# Values estimated by a neural network

With ML-r2SCAN+rVV10, we obtain for glassy HfO₂-SiO₂-ZrO₂-MgO (23 mol% SiO₂, 11 mol% ZrO₂ and 8 mol% MgO, balance HfO₂) (remark: a learned potential made the glass) a Young's modulus of elasticity of 125 GPa.
With ML-r2SCAN+rVV10, we obtain for glassy Ge₄₀In₃₁Se₂₉ (remark: a learned potential made the glass) a Young's modulus of elasticity of 48 GPa.
With ML-r2SCAN+rVV10, we obtain for glassy P₅₆Zr₄₄ (density 2.469 g/cm³) (remark: a learned potential made the glass) a Young's modulus of elasticity of 123 GPa.
With ML-r2SCAN meta-GGA, we obtain for amorphous Co66B17Nb6Ta11 (remark: a learned potential made the glass; the modulus is about 15% above a fully relaxed glass's) a Young's modulus of elasticity of 185 GPa.
With ML-r2SCAN+rVV10, we obtain for glassy Nb₃₉Si₃₆N₂₅ (density 2.998 g/cm³) (remark: a learned potential made the glass) a Young's modulus of elasticity of 261 GPa.
With ML-r2SCAN+rVV10, we obtain for glassy Se₅₂Sb₃₀As₁₈ (remark: a learned potential made the glass) a Young's modulus of elasticity of 19 GPa.
Calculations on amorphous Si67B19Cu8Na6 oxide with ML-r2SCAN+rVV10 (remark: a learned potential made the glass) yield a Young's modulus of elasticity of 52 GPa.
With ML-r2SCAN+rVV10, we obtain for amorphous La69Ti31 oxide (remark: a learned potential made the glass) a Young's modulus of elasticity of 87 GPa.
Calculations on glassy Al₂O₃-ZrO₂ (29.1 mol% ZrO₂, balance Al₂O₃) with ML-r2SCAN+rVV10 (remark: a learned potential made the glass) yield a Young's modulus of elasticity of 155 GPa.
Calculations on amorphous La44Hf27Pb25As4 oxide with ML-r2SCAN+rVV10 (remark: a learned potential made the glass) yield a Young's modulus of elasticity of 69 GPa.
Calculations on amorphous Al59Bi29Ge12 oxide with ML-r2SCAN+rVV10 (remark: a learned potential made the glass) yield a Young's modulus of elasticity of 93 GPa.
With ML-r2SCAN+rVV10, we obtain for Si–Ca–O–N glass (23.5 at.% Si, 20.9 at.% Ca, 31.2 at.% O and 24.5 at.% N) (remark: a learned potential made the glass) a Young's modulus of elasticity of 106 GPa.